# Approximate values from a learned model for materials that may not exist (not first-principles results)

With ML-DFT (r2SCAN), we obtain for HfSiSnZr [Amm2] a predicted VBM–CBM gap of 0.00 eV. Calculations on an As-on-Ge substitution in antiperovskite GeOSr₃ [Pnma] with ML-r2SCAN+rVV10 with HSE06 band edges (remark: further charges may be stable) yield a transition level ε(+/0) measured from the VBM of 0.71 eV. Calculations on Nb6CoBi2 [P-62m] with ML-DFT (r2SCAN) yield a bulk resistivity at room temperature of 114 μΩ·cm. Calculations on Al0.4375Ga0.5625As/AlP on GaP(110) with ML-HSE06+SOC (remark: this method failed a lab check) yield a valence band step from AlP to Al₀.₄₃₇₅Ga₀.₅₆₂₅As of 1.13 eV.